Machine-learning estimates, not calculations

Within surrogate r²SCAN+rVV10, Fm-3m CoSi2(110) on R-3m GeSb2Te4(0001) (remark: this method failed a lab check: work of separation) is found to have a W_sep of 0.9 J/m². P6_3/mmc ZrNi3(10-10)/Pm-3m ScAl3(111) was studied in surrogate r²SCAN+rVV10, where its W_sep equals 4 J/m².